Formula  Symmetry  System  Functional  Remark  Result
glassy SiCNH (atomic ratio Si:C:N:H = 17:35:15:33, 2.510 g/cm3)  -  -  ML-r2SCAN  a learned potential made the glass  static dielectric constant 8
glassy Si<sub>0.77</sub>La<sub>0.17</sub>Ta<sub>0.06</sub>O<sub>x</sub>  -  -  ML-r2SCAN  a learned potential made the glass  formation energy -3.1 eV/atom
(1 0 -1) B<sub>4</sub>BaBi<sub>2</sub>O<sub>10</sub> surface  P2<sub>1</sub>/c, #14  from the bulk band edges  ML-r2SCAN  -  ionization potential 5.8 eV
monolayer GaTe on Ag(100)  -  -  ML-r2SCAN+rVV10 with HSE06 band edges  this method failed a lab check  electron barrier 0.5 eV
Ca<sub>6</sub>Mg<sub>3</sub>Nb<sub>5</sub>Pd<sub>6</sub>Sc  R-3m, #166  -  ML-r2SCAN  -  plasma frequency 2.1 eV
AuGe<sub>2</sub>PdSr  I-4m2, #119  -  ML-r2SCAN  -  bulk modulus 85 GPa
glassy Al<sub>0.54</sub>Nb<sub>0.46</sub>O<sub>1.96</sub>  -  -  ML-r2SCAN+rVV10  a learned potential made the glass  density 4.0 g/cm³
(1 0 5) K<sub>4</sub>OTl<sub>2</sub> surface  I4/mmm, #139  -  ML-r2SCAN  -  surface energy 0.2 J/m²
Fm-3m Ag(111) on R-3m RbHoO2(10-14)  -  -  ML-r2SCAN+rVV10  this method failed a lab check  work of separation 0.7 J/m²
CMg<sub>2</sub>N<sub>2</sub>O  R-3m, #166  nitrogen–magnesium anti-site defect pair, charge: 0  ML-r2SCAN  -  energy to exchange two nearby atoms 8.1 eV
CeUSe2  Pmm2  -  ML-r2SCAN+rVV10  -  bulk modulus 73 GPa
glassy In<sub>0.46</sub>Ta<sub>0.34</sub>Y<sub>0.2</sub>O<sub>1.84</sub>  -  -  ML-r2SCAN  a learned potential made the glass  static dielectric constant 18
HgIn<sub>3</sub>TaTi  P2, #3  -  ML-r2SCAN  -  energy of formation -0.1 eV per atom
FeHfRhSn  F-43m, #216  -  ML-r2SCAN  without LO-TO splitting  top optical phonon 210 cm⁻¹
Li2CdSiTeSe3  Cm  -  ML-r2SCAN+rVV10  -  mean lattice thermal conductivity with one isotope of each element at 300 K by the Boltzmann equation in r2SCAN 3 W/(m K)
amorphous Pa0.6Hf0.4O1.4N0.6 on Si  -  -  ML-r2SCAN with hybrid band edges  a learned potential made the glass; this method failed a lab check  electron barrier 0.5 eV
Al (001)/K-terminated KMgF<sub>3</sub> (001) (cubic perovskite type)  -  -  ML-r2SCAN+rVV10 with HSE06 band edges  -  electron barrier 4.4 eV
Fm-3m Rh(100) on Pm-3m RuAl(110), fit 4  -  -  ML-r2SCAN+rVV10  this method failed a lab check  work of separation 5.4 J/m²
FeCo (110) contact to CaF<sub>2</sub> (111)  -  -  ML-r2SCAN+rVV10 with HSE06 band edges  this method failed a lab check  electron barrier 3.4 eV
a-SiO<sub>2</sub>/a-HfO<sub>2</sub> (oxide layer: 75% Pm + 25% Lu)  -  -  ML-r2SCAN  a learned potential made the glass; this method failed a lab check; the HfO2 is largely crystalline  threshold shift -0.48 V
Cu<sub>3</sub>Pt<sub>4</sub>Si  I4/mmm, #139  -  ML-r2SCAN  -  estimated band gap 0.0 eV
glassy Sn<sub>0.44</sub>Te<sub>0.42</sub>Se<sub>0.08</sub>As<sub>0.06</sub>  -  -  ML-r2SCAN+D3  a learned potential made the glass  estimated gap without tail states 1.1 eV
amorphous Zn83W11Ga6 oxide  -  -  ML-r2SCAN+rVV10  a learned potential made the glass  Young's modulus 83 GPa
F<sub>6</sub>GaNOZn  Pnma, #62  -  ML-r2SCAN+rVV10  -  mean electron mass 17 electron masses